# Learned estimates of DFT results for real and hypothetical materials

Task: estimate the ML-r²SCAN result for Rh2IrAuN (P4/mmm, No. 123).
Answer: plasma frequency 5.3 eV

Task: estimate the ML-r²SCAN+rVV10 with HSE06 band edges result for a SiC (110) [F-43m]/Cu2ZnGeS4 (001) [I-42m] heterostructure.
Answer: valence offset (film less substrate) -0.7 eV

Task: estimate the ML-r²SCAN result for the (100) facet of HfTa3Ir4In4 (P-43m, No. 215).
Answer: surface energy 1.9 J/m²

Q: What does ML-r²SCAN give for Ba2Y4CuGa3 (P-4m2, No. 115)?
A: The plasma frequency is 1.8 eV.